Machine-learning estimates, not calculations

{"formula": "Cu2SnTe3 (101)/Rb2PbCl6 (111) stack", "xc": "ML-r²SCAN+rVV10", "remark": "this method failed a lab check: work of separation", "work of separation per unit area [J m-2]": 0.99}
{"formula": "VB2 (10-12)/Bi (01-12) stack", "xc": "ML-r²SCAN+rVV10", "work of separation per unit area [J m-2]": 2.19}
{"formula": "Li3PO4 (010) (lithiophosphate type)–La (111) interface", "xc": "ML-r²SCAN+rVV10", "remark": "this method failed a lab check: a work of adhesion's change between two substrates", "interface separation energy [J m-2]": 0.77}
{"formula": "I4/m Ti4O5(101) on P4/mbm Hf3Si2(110)", "xc": "ML-r²SCAN+rVV10", "work of separation per unit area [J m-2]": 3.75}
{"formula": "Y(0001) on Y2Si2O7(111) (thortveitite structure)", "xc": "ML-r²SCAN+rVV10", "remark": "this method failed a lab check: a work of adhesion's change between two substrates", "interface separation energy [J m-2]": 1.57}
{"formula": "VRh3 (110)/LiBr (100) stack", "xc": "ML-r²SCAN+rVV10", "remark": "this method failed a lab check: work of separation", "work of separation per unit area [J m-2]": 0.86}
{"formula": "Co2Si (001)/Ta (110) stack", "xc": "ML-r²SCAN+rVV10", "work of separation per unit area [J m-2]": 4.77}
{"formula": "V (110)/BaPbO3 (121) stack", "xc": "ML-r²SCAN+rVV10", "remark": "this method failed a lab check: work of separation", "work of separation per unit area [J m-2]": 5.29}
{"formula": "Sr3SiO (010)/TbN (100) stack", "xc": "ML-r²SCAN+rVV10", "work of separation per unit area [J m-2]": 0.91}
{"formula": "CaAg (010)/LiTl (100) stack", "xc": "ML-r²SCAN+rVV10", "work of separation per unit area [J m-2]": 1.2}
{"formula": "NbC (100)/MgCl2 (0001) stack", "xc": "ML-r²SCAN+rVV10", "remark": "this method failed a lab check: work of separation", "work of separation per unit area [J m-2]": 0.42}
{"formula": "P-3m1 Ta2C(01-11) on P42/mnm MgF2(101)", "xc": "ML-r²SCAN+rVV10", "remark": "this method failed a lab check: work of separation", "work of separation per unit area [J m-2]": 1.05}
{"formula": "TiAl3 (001)/CuCrO2 (1-102) stack", "xc": "ML-r²SCAN+rVV10", "remark": "this method failed a lab check: work of separation", "work of separation per unit area [J m-2]": 1.96}
{"formula": "Pd3Sn (111)/AlPO4 (0001) stack", "xc": "ML-r²SCAN+rVV10", "remark": "this method failed a lab check: work of separation", "work of separation per unit area [J m-2]": 1.17}
{"formula": "CdF2 (110) (fluorite type)–Ir (111) interface", "xc": "ML-r²SCAN+rVV10", "remark": "this method failed a lab check: a work of adhesion's change between two substrates", "interface separation energy [J m-2]": 1.08}
{"formula": "In (001)/Cu2GeTe3 (121) stack", "xc": "ML-r²SCAN+rVV10", "work of separation per unit area [J m-2]": 0.91}